Predictions of a model fitted to DFT (not simulated directly)

crystal, space group, case, method, remark, result
"In₀.₃₇₅Al₀.₄₃₇₅Ga₀.₁₈₇₅As/AlAs₀.₆₈₇₅Sb₀.₃₁₂₅, (110) orientation, at the in-plane lattice constant of InP", -, -, ML-HSE06 + SOC, this method failed a lab check, band offset CBM(second layer) − CBM(first layer) 0.45 eV
"P63/mmc WB2(0001) on R-3m TlSbTe2(0001), fit 2", -, -, ML-r²SCAN+rVV10, this method failed a lab check, W_sep 1.81 J/m2
tetragonal AgAlS₂ (101)/hexagonal MoTe₂ (0001) stack, -, -, ML-r²SCAN+rVV10, this method failed a lab check, W_sep 0.30 J/m2
Mg₂PtLa, No. 63, "single Mg ↔ Pt site swap, charge: 0", ML-DFT-r2SCAN, -, energy cost of swapping two nearby atoms 1.69 eV
GaAl2As3, Cc, Mg on Al's site, ML-DFT-HSE06, further charges may be stable, (-/0) thermodynamic transition level above the valence band edge 0.02 eV
GaInAg (210), No. 216, -, ML-DFT-r2SCAN, -, surface formation energy 0.64 J/m2
monoclinic Sb₂AsS₂ (20-1)/cubic MgAl₂O₄ (100) stack, -, -, ML-r²SCAN+rVV10, this method failed a lab check, W_sep 0.77 J/m2
HfB₄SeN₄O, No. 2, "neutral vacancy on the N sublattice, under nitrogen-rich conditions", ML-DFT-r2SCAN, -, E_form 7.45 eV
Na₂Te₃As₂Se, No. 62, -, ML-r²SCAN+rVV10, -, hole effective mass 0.73 mₑ
Cs4Rb2Se, P21/m, (110) surface, ML-DFT-r2SCAN, -, electron work function 1.86 eV
Gd₂CuS₂O₁₄Te₂, No. 2, -, ML-r²SCAN and HSE06, -, static ε_r 9.4
"GaSb/In₀.₃₁₂₅Al₀.₆₈₇₅As₀.₃₇₅Sb₀.₆₂₅, (001) orientation, at the in-plane lattice constant of Al₀.₈₁₂₅Ga₀.₁₈₇₅Sb", -, -, ML-HSE06 + SOC, this method failed a lab check, band offset VBM(first layer) − VBM(second layer) 0.46 eV